At the ML-r2SCAN level, Ca2PdSn3 [Cm] shows a Fermi velocity v_F (rms) of 5.09 ×10⁵ m/s.